README: all listed values are machine-learned estimates of what the stated method would give and should not be cited as calculations or measurements. Some random noise has been added.

If ML-HSE06 hybrid DFT is used for Co_La–As_La in hexagonal La2O3 (P-3m1, #164), the resulting binding energy Eb (neutral pair from neutral constituents, isolated defects minus complex) is 0.73 eV.
The ML-r2SCAN+rVV10 work of separation after relaxation for Ti-terminated TiB2(0001) (aluminium diboride structure) covered first with 1.29 ML of N and then with Bi(0001) (remark: this method has passed no lab check, and failed one on pairs that react) is about 1.0 J/m2.
At the ML-HSE06 hybrid DFT level, the binding energy E$_b$ (> 0 is attractive) for neutral pair from neutral constituents for Pd on the La site adjacent to Ta on the La site (Pd$_{\mathrm{La}}$–Ta$_{\mathrm{La}}$) in rhombohedral lanthanum aluminate (R-3c, no. 167) is 2.0 eV.
The ML-r2SCAN meta-GGA data give the bulk-to-interface transfer energy (dopant energy at the best interface site minus that in the semiconductor) for the Ti2Pd/Ge(111) interface with one Nb atom in an interstitial position (remark: an idealized interface) as about -3.1 eV.
Going by ML-HSE06 hybrid DFT, the Eb (> 0 is attractive) for neutral pair from neutral constituents for In on Ge's site next to S on Ge's site in zinc-blende SiGe (F-43m, an ordered alloy) should be 1.29 eV.
The ML-r2SCAN meta-GGA prediction for the relaxed separation energy per unit area of TiN(001) on TaN-terminated Ta2N(-12-11) (ε-Fe2N structure) with H at a coverage of 1/4 ML where the two meet (remark: not checked against measurements) is about 1.5 J/m2.
What does ML-r2SCAN meta-GGA give for the work of separation after relaxation of Nb(110) deposited over 7.0e14 atoms/cm² of Mg on Zr-terminated CaZrO3(010) (orthorhombic perovskite structure) (remark: not checked against measurements)? 1.6 J/m2.
Here the complex binding energy (neutral pair from neutral constituents, energy released on pairing) for the H_N-P_N associate in c-BN is given by ML-HSE06 hybrid DFT as 1.6 eV.
The binding energy (cost of moving the two defects far apart, all species neutral) for a complex of a single Li adatom and one Cu atom in place of a host Te atom at nearest-neighbour separation in ML MoTe2, according to ML-HSE06 hybrid DFT, is 1.6 eV.
For a system consisting of a single S atom replacing Si at the buried interface of amorphous Sc0.8Y0.2O1.5-covered Si(100) (remark: an idealized interface; a learned potential made the glass), the ML-r2SCAN meta-GGA segregation energy (energy change on moving the dopant from inside the semiconductor to its most stable interface site) is about -1.4 eV.
Density functional theory with ML-r2SCAN meta-GGA puts the segregation energy (best interface site versus semiconductor bulk, negative values favour pile-up) for interstitial Pd at the interface that Si(111) forms with Ni3Ge (remark: an idealized interface) at -1.85 eV.
Result for a La–Al defect pair (La_{Ge}–Al_{i}) in zinc-blende Si0.5Ge0.5 (F-43m, no. 216, ordered alloy), ML-HSE06 hybrid DFT level, binding energy (positive if they attract) (between neutral defects): about 2.74 eV.
For silver in an interstitial position adjacent to gold in an interstitial position in HfZrO4 (HZO) (Pc, ordered alloy phase), the binding energy E_b for neutral defects (energy released on pairing) expected from ML-HSE06 hybrid DFT is 3.3 eV.
In this work, the binding energy (positive if they attract) (between neutral defects) for a complex of S at an interstitial site and Mo at an interstitial site in rutile titanium dioxide at the ML-HSE06 hybrid DFT level is 1.92 eV.
The value we adopt for the ML-HSE06 hybrid DFT binding energy (positive if they attract) (between neutral defects) of the complex formed by the Cu interstitial and Hf replacing Ga in CuAu-I ordered In0.5Ga0.5As (P-4m2, ordered alloy) is about 0.6 eV.
ML-HSE06 hybrid DFT predicts the sequential binding energy (energy with which the preformed neutral cluster holds one further neutral interstitial) for an interstitial Ru atom added to a vacant site bordered by four C in substitutional positions in diamond-cubic Ge (Fd-3m) to be about 2.59 eV.
Within the ML-HSE06 hybrid DFT approximation, the binding energy E$_b$ (neutral defects, energy released on pairing) for a pair made of an interstitial hydrogen atom and an interstitial iron atom ($\mathrm{H_{i}}$–$\mathrm{Fe_{i}}$) in diamond-cubic Ge takes the value about 2.2 eV.
Next is the Mo(110)/ZrO2(001) (tetragonal zirconia structure) stack with 8.9e14 B atoms per square centimetre between the layers (remark: not checked against measurements), where ML-r2SCAN meta-GGA puts the work of separation at about 1.5 J/m2.
